These calculated values have been blurred a little, so none is exact.

Q: What is the approximate DFT-r2SCAN segregation energy from bulk GaN for Si in place of Al or Ga at the interface of Al0.25Ga0.75N on GaN(0001) (2.85×10¹⁴ per cm²)? A: 0.1 eV.
If you need the energy of the highest-lying transition state in which the impurity atom moves for diffusion of Hf-site Ti via Hf vacancies in monoclinic hafnium oxide (net charge -4), approximate DFT-HSE06 gives about 2.8 eV.
Based on approximate PBE0, the triple donor level (+3/+2) above E$_{v}$ for the ($\mathrm{C_{O}}$–$\mathrm{Cu_{i}}$) defect complex in low quartz (silica) (remark: C_O–Cu_i(+3) may not be converged; the host may rearrange around C_O–Cu_i(+3)) is estimated at 1.2 eV.
When Ca migration by the vacancy mechanism in Ga2O3 (C2/m, β-phase, on Ga's site, paired with a vacancy of Ga, charge -4) (remark: The guest and the vacancy have formal charges of one sign, so they may repel, and be kept together only by the definition; In r2SCAN a form with the empty site further from the guest, or the host further rearranged, lies up to 0.5 eV below the lowest compact form; The r2SCAN search in 90 sites also met a path whose top is at only about 1.8 eV) is treated with approximate DFT-r2SCAN, the energy of the highest-lying transition state in which the impurity atom moves is 2.0 eV.
The approximate DFT-HSE06 migration energy barrier E$_{m}$ parallel to the (1 0 0) plane for diffusion of Ga-site Si via Ga vacancies in β-gallium oxide (doubly negative) (remark: r2SCAN's barrier changed by +0.40 eV from the smaller supercell to the larger, so it may not be converged in the cell's size) is 2.96 eV.
For the ($\mathrm{Sn_{Si}}$–$\mathrm{V_{Si}}$) defect complex in α-quartz silica (P3$_{2}$21) (remark: Sn_Si–v_Si(0) may not be converged; Sn_Si–v_Si can rearrange into a lower defect), we find the approximate DFT-HSE06 complex binding energy for neutral pair from neutral constituents (isolated defects minus complex) to be about 1.54 eV.
For the ($\mathrm{C_{O}}$–$\mathrm{Nb_{Zr}}$) defect complex in monoclinic zirconia (P2$_{1}$/c), approximate DFT-HSE06 gives the complex binding energy for neutral pair from neutral constituents (isolated defects minus complex) as about 1.4 eV.
According to approximate HSE06 + spin-orbit coupling, the conduction band lineup (second layer measured from the first layer) for the AlGaSb (Al fraction 0.5625)/AlSb heterojunction on AlSb(001) equals about 0.30 eV.
The short answer is that the approximate DFT-HSE06 complex binding energy for neutral pair from neutral constituents (isolated defects minus complex) for the ($\mathrm{V_{Hf}}$–$\mathrm{H_{i}}$) defect complex in hafnon (hafnium silicate) is 6.29 eV.
Within approximate r2SCAN+rVV10 with HSE06 band edges, the conduction band lineup (top layer measured from the bottom layer) for the PdS$_{2}$/ZrS$_{2}$ vdW heterojunction comes to about 1.26 eV.
The value we adopt for the approximate DFT-HSE06 complex binding energy for ($\mathrm{Al_{Hf}}$-$\mathrm{V_{O}}$)$^{-3}$ formed from $\mathrm{Al_{Hf}}^{-1}$ + $\mathrm{V_{O}}^{-2}$ (isolated defects minus complex) of the ($\mathrm{Al_{Hf}}$–$\mathrm{V_{O}}$) defect complex in HfZrO$_{4}$ (HZO) (Pc, long-range-ordered alloy) is about 0.0 eV.
Result for O on C's site next to interstitial H in 3C-SiC (F-43m), approximate DFT-HSE06 level, complex binding energy for neutral pair from neutral constituents (isolated defects minus complex): 2.1 eV.
The value we adopt for the approximate DFT-r2SCAN activation energy of diffusion of diffusion of Nb-site vanadium via Nb vacancies in bcc niobium is 3.43 eV.
What does approximate DFT-HSE06 give for the energy of the highest-lying transition state in which the impurity atom moves of diffusion of Al-site B via Al vacancies in zinc-blende aluminum arsenide (triply negative) (remark: The lowest form's or the saddle's largest moves, in the smaller cell and then in HSE06, add up to over 0.8 Å, so HSE06's value is less sure)? 2.8 eV.
Result for interstitial Cl at the Si$_{0.5}$Ge$_{0.5}$/Ge(001) interface (impurity sheet density 1.55×10¹⁴ cm⁻²) (remark: the alloy is an ordered stand-in), approximate DFT-HSE06 level, ΔE$_{seg}$ (bulk Ge → interface): about -0.2 eV.
With exchange and correlation described by approximate DFT-r2SCAN, the grain boundary segregation energy per defect for the second configuration of the Rh Σ19(331) GB with interstitial H at site 2 and O substituted at the compressed site, in a 3-fold supercell is -0.55 eV.
Within approximate DFT-HSE06, the migration energy (E$_{m}$) for three-dimensional transport for Na diffusing interstitially in ordered zinc-blende SiGe (singly positive) comes to about 1.0 eV.
